interface of Al₀.₅Ga₀.₅As₀.₆₂₅Sb₀.₃₇₅ with AlGaAs (Al content 68.75%), pseudomorphic on InP(001) | ML-HSE06 + spin-orbit coupling (remark: this method failed a lab check) | CBO (second layer relative to the first layer) -0.17 eV
MgIn₆Bi in C2/m | ML-DFT (r2SCAN) | shear elastic modulus 6.7 GPa
RbVO₃(1 2 0) slab in Pbcm | ML-r2SCAN+rVV10 | ionization potential 6.98 eV
Y₂TiO₅(0 0 1) slab in P2₁/m | ML-DFT (r2SCAN) | surface formation energy 1.08 J m-2
Cu₃ZrTeI₅ in P3₁ | ML-r2SCAN+rVV10 | shear elastic modulus 10.0 GPa
interface of NaSbO₃ with PbTi₀.₂₅Ge₀.₇₅O₃, pseudomorphic on BiGa₀.₇₅Sc₀.₂₅O₃(001) | an ML model of a dielectric-dependent hybrid + spin-orbit coupling (remark: this method failed a lab check) | CBO (second layer relative to the first layer) 1.04 eV
amorphous yttrium lanthanum oxynitride (La/(Y+La) = 0.44, N/(N+O) = 0.2) | ML-DFT (r2SCAN) (remark: a learned potential made the glass) | energy of formation -2.84 eV per atom
YIn6SnO12 in R-3 | ML-DFT (r2SCAN) | shear elastic modulus 56 GPa